Q: What does an ML model of a dielectric-dependent hybrid + spin-orbit coupling give for LaAl0.5Lu0.5O3/Ba0.5Pb0.5SnO3 on BaTiO3(001) (remark: this method failed a lab check)?
A: The conduction band offset of the second layer with respect to the first layer is -3.59 eV.

Q: What does an ML model of a dielectric-dependent hybrid + spin-orbit coupling give for K0.5Ag0.5TaO3/LaScO3 on Ba0.5Pb0.5Hf0.75Ge0.25O3(001) (remark: this method failed a lab check)?
A: The conduction band offset of the second layer with respect to the first layer is 2.38 eV.

Q: What does an ML model of a dielectric-dependent hybrid + spin-orbit coupling give for the Ca0.5Pb0.5Zr0.5Hf0.5O3/KTaO3 heterojunction, strained to KNbO3 (001) (remark: this method failed a lab check)?
A: The conduction band offset of the second layer with respect to the first layer is -1.82 eV.

Task: estimate the ML model of a dielectric-dependent hybrid + spin-orbit coupling result for the BaHf0.75Ti0.25O3/Ba0.5Pb0.5Hf0.25Ti0.75O3 heterojunction, strained to BaSn0.75Ge0.25O3 (001) (remark: this method failed a lab check).
Answer: conduction band offset of the second layer with respect to the first layer -0.88 eV

Q: What does an ML model of a dielectric-dependent hybrid + spin-orbit coupling give for the AgNbO3/SrTiO3 heterojunction, strained to SrSnO3 (001) (remark: this method failed a lab check)?
A: The conduction band offset of the second layer with respect to the first layer is 0.58 eV.

Task: estimate the ML model of a dielectric-dependent hybrid + spin-orbit coupling result for K0.5Na0.5Ta0.5Nb0.5O3/YSc0.5Lu0.5O3 on LaYO3(001) (remark: this method failed a lab check).
Answer: conduction band offset of the second layer with respect to the first layer 3.22 eV

Q: What does an ML model of a dielectric-dependent hybrid + spin-orbit coupling give for the Sr0.5Ca0.5Hf0.25Sn0.75O3/Sr0.5Pb0.5Zr0.25Ti0.75O3 heterojunction, strained to KNbO3 (001) (remark: this method failed a lab check)?
A: The conduction band offset of the second layer with respect to the first layer is -1.21 eV.

Task: estimate the ML model of a dielectric-dependent hybrid + spin-orbit coupling result for the β-Al0.5In0.25Ga1.25O3/β-Al1.25In0.25Ga0.5O3 heterojunction, strained to β-Al0.75Ga1.25O3 (001) (remark: this method failed a lab check).
Answer: conduction band offset of the second layer with respect to the first layer 0.49 eV

Task: estimate the ML model of a dielectric-dependent hybrid + spin-orbit coupling result for the LaAlO3/NaSbO3 heterojunction, strained to LaAlO3 (001) (remark: this method failed a lab check).
Answer: conduction band offset of the second layer with respect to the first layer -2.50 eV

Task: estimate the ML model of a dielectric-dependent hybrid + spin-orbit coupling result for the β-In0.5Ga1.5O3/β-Al0.5In0.5GaO3 heterojunction, strained to β-Sc2O3 (010) (remark: this method failed a lab check).
Answer: conduction band offset of the second layer with respect to the first layer 0.38 eV

Q: What does an ML model of a dielectric-dependent hybrid + spin-orbit coupling give for the K0.5Ag0.5NbO3/Sr0.5Ca0.5GeO3 heterojunction, strained to AgSbO3 (001) (remark: this method failed a lab check)?
A: The conduction band offset of the second layer with respect to the first layer is -0.22 eV.

Q: What does an ML model of a dielectric-dependent hybrid + spin-orbit coupling give for the β-Al1.25In0.25Ga0.5O3/β-Al0.75Ga1.25O3 heterojunction, strained to β-AlIn0.25Ga0.75O3 (−201) (remark: this method failed a lab check)?
A: The conduction band offset of the second layer with respect to the first layer is -0.20 eV.

Q: What does an ML model of a dielectric-dependent hybrid + spin-orbit coupling give for the β-AlGaO3/β-Al0.75Ga1.25O3 heterojunction, strained to β-In0.25Ga1.75O3 (−201) (remark: this method failed a lab check)?
A: The conduction band offset of the second layer with respect to the first layer is -0.24 eV.

Q: What does an ML model of a dielectric-dependent hybrid + spin-orbit coupling give for the NaTaO3/SrTiO3 heterojunction, strained to PbZrO3 (001) (remark: this method failed a lab check)?
A: The conduction band offset of the second layer with respect to the first layer is -0.35 eV.

Task: estimate the ML model of a dielectric-dependent hybrid + spin-orbit coupling result for the K0.5Na0.5NbO3/LaGa0.75Sc0.25O3 heterojunction, strained to SrTiO3 (001) (remark: this method failed a lab check).
Answer: conduction band offset of the second layer with respect to the first layer 3.40 eV

Task: estimate the ML model of a dielectric-dependent hybrid + spin-orbit coupling result for the KNbO3/Sr0.5Pb0.5Hf0.75Ti0.25O3 heterojunction, strained to PbSnO3 (001) (remark: this method failed a lab check).
Answer: conduction band offset of the second layer with respect to the first layer 1.39 eV

Q: What does an ML model of a dielectric-dependent hybrid + spin-orbit coupling give for the Sr0.5Pb0.5Zr0.75Sn0.25O3/PbHfO3 heterojunction, strained to La0.5Bi0.5InO3 (001) (remark: this method failed a lab check)?
A: The conduction band offset of the second layer with respect to the first layer is -0.88 eV.

Task: estimate the ML model of a dielectric-dependent hybrid + spin-orbit coupling result for the LaAl0.25Sc0.75O3/LaScO3 heterojunction, strained to SrHfO3 (001) (remark: this method failed a lab check).
Answer: conduction band offset of the second layer with respect to the first layer -0.07 eV

Q: What does an ML model of a dielectric-dependent hybrid + spin-orbit coupling give for SrHf0.25Ge0.75O3/NaSbO3 on SrHf0.25Ge0.75O3(001) (remark: this method failed a lab check)?
A: The conduction band offset of the second layer with respect to the first layer is -2.13 eV.

Task: estimate the ML model of a dielectric-dependent hybrid + spin-orbit coupling result for β-Al1.25Ga0.75O3/β-In0.25Ga1.75O3 on β-Al0.75Ga1.25O3(010) (remark: this method failed a lab check).
Answer: conduction band offset of the second layer with respect to the first layer -1.63 eV

Task: estimate the ML model of a dielectric-dependent hybrid + spin-orbit coupling result for the β-Al1.25In0.5Ga0.25O3/β-Al0.5In0.25Ga1.25O3 heterojunction, strained to β-Al0.5Ga1.5O3 (010) (remark: this method failed a lab check).
Answer: conduction band offset of the second layer with respect to the first layer -0.14 eV

Task: estimate the ML model of a dielectric-dependent hybrid + spin-orbit coupling result for the BiScO3/La0.5Y0.5ScO3 heterojunction, strained to NdScO3 (001) (remark: this method failed a lab check).
Answer: conduction band offset of the second layer with respect to the first layer 1.89 eV

Q: What does an ML model of a dielectric-dependent hybrid + spin-orbit coupling give for the Ba0.5Pb0.5HfO3/LaSc0.75In0.25O3 heterojunction, strained to Ba0.5Pb0.5ZrO3 (001) (remark: this method failed a lab check)?
A: The conduction band offset of the second layer with respect to the first layer is 1.48 eV.

Task: estimate the ML model of a dielectric-dependent hybrid + spin-orbit coupling result for the Ba0.5Pb0.5HfO3/SrTiO3 heterojunction, strained to SrTiO3 (001) (remark: this method failed a lab check).
Answer: conduction band offset of the second layer with respect to the first layer -0.75 eV

Task: estimate the ML model of a dielectric-dependent hybrid + spin-orbit coupling result for the KNbO3/Sr0.5Ca0.5Hf0.25Sn0.75O3 heterojunction, strained to BaSn0.5Ge0.5O3 (001) (remark: this method failed a lab check).
Answer: conduction band offset of the second layer with respect to the first layer 1.89 eV

Q: What does an ML model of a dielectric-dependent hybrid + spin-orbit coupling give for the β-Al1.25Ga0.75O3/β-Al0.5In0.5GaO3 heterojunction, strained to β-Ga2O3 (010) (remark: this method failed a lab check)?
A: The conduction band offset of the second layer with respect to the first layer is -1.40 eV.

Task: estimate the ML model of a dielectric-dependent hybrid + spin-orbit coupling result for the NaTaO3/CaSnO3 heterojunction, strained to LaGaO3 (001) (remark: this method failed a lab check).
Answer: conduction band offset of the second layer with respect to the first layer 0.36 eV

Task: estimate the ML model of a dielectric-dependent hybrid + spin-orbit coupling result for Ca0.5Pb0.5HfO3/Ba0.5Ca0.5TiO3 on SrTiO3(001) (remark: this method failed a lab check).
Answer: conduction band offset of the second layer with respect to the first layer -1.87 eV

Task: estimate the ML model of a dielectric-dependent hybrid + spin-orbit coupling result for Sr0.5Ca0.5Hf0.25Sn0.75O3/LaScO3 on AgTa0.25Nb0.75O3(001) (remark: this method failed a lab check).
Answer: conduction band offset of the second layer with respect to the first layer 1.40 eV

Task: estimate the ML model of a dielectric-dependent hybrid + spin-orbit coupling result for the Y0.5Bi0.5Al0.5Lu0.5O3/SrZr0.25Hf0.75O3 heterojunction, strained to NdScO3 (001) (remark: this method failed a lab check).
Answer: conduction band offset of the second layer with respect to the first layer 0.80 eV

Q: What does an ML model of a dielectric-dependent hybrid + spin-orbit coupling give for the β-Al1.5Ga0.5O3/β-Al0.75Ga1.25O3 heterojunction, strained to β-Al0.75In0.25GaO3 (001) (remark: this method failed a lab check)?
A: The conduction band offset of the second layer with respect to the first layer is -0.65 eV.

Task: estimate the ML model of a dielectric-dependent hybrid + spin-orbit coupling result for Ba0.5Sr0.5Hf0.5Sn0.5O3/LaSc0.75In0.25O3 on Sr0.5Pb0.5HfO3(001) (remark: this method failed a lab check).
Answer: conduction band offset of the second layer with respect to the first layer 0.25 eV